Machine-learning estimates, not calculations

At the estimated HSE06 level, the Mo_Hf-S_O complex in baddeleyite-type HfO2 shows an E_bind (isolated defects minus complex) for neutral pair from neutral constituents of 0.58 eV.